Predictions of a model fitted to DFT for possibly hypothetical materials:

ML-r²SCAN gives SrHfCdO4 [Pnma] (remark: without LO-TO splitting) a highest zone-center phonon of 704 cm⁻¹.

ML-r²SCAN+rVV10 with HSE06 band edges gives the P212121 GeF2(101)/Pmc21 AlGaN2(010) [wurtzite (10-10)] interface a valence offset (film less substrate) of -0.11 eV.

ML-r²SCAN gives ScPtFe [Pnma] a bulk modulus of 142 GPa.

ML-HSE06 + SOC gives In0.25Ga0.75As0.75Sb0.25/ZnTe0.3125Se0.6875, strained to InP (001) (remark: this method failed a lab check) an electron barrier from the first layer into the second of 0.54 eV.